Estimated by a model fitted to DFT

A tin dopant on an aluminum site adjacent to hydrogen in an interstitial position in sapphire (Al2O3) was studied in ML-DFT-HSE06 (remark: shallow levels aren't counted), where its transition level below conduction band (0/-1) equals 1.63 eV. Within ML-estimated DFT-HSE06, a boron dopant on a silicon site adjacent to carbon in an interstitial position in tetragonal HfO4Si (I41/amd, No. 141) (remark: shallow levels aren't counted) is found to have a transition level above valence band (0/-1) of 4.46 eV. Within surrogate DFT-HSE06, F on O's site next to interstitial Li in monoclinic HfO2 (P21/c) (remark: shallow levels aren't counted) is found to have a transition level above valence band (0/-2) of 5.61 eV. Within ML-predicted DFT-HSE06, carbon in an interstitial position adjacent to cobalt in an interstitial position in GaN is found to have a binding energy (positive if they attract) (C_i(+1) + Co_i(+2) → C_i–Co_i(+3)) of -0.16 eV.